Output of a DFT surrogate (not first-principles results)

formula, symmetry, method, remark, result
Ag2BiSbSn3Te5, Cm, ML-HSE06, -, predicted band gap 0.00 eV
bilayer MnGeTe3, -, ML-r²SCAN+rVV10, this method failed a lab check, interfacial work of separation 0.325 J m-2
O4Si3, P21/c, ML-r2SCAN, -, modulus of rigidity (G) 42.1 GPa
tetragonal AgInSe2 (110)/rhombohedral NaRhO2 (0001) interface, -, ML-r²SCAN+rVV10 with HSE06 band edges, -, valence band discontinuity ΔE_v (positive if higher in AgInSe2) -0.10 eV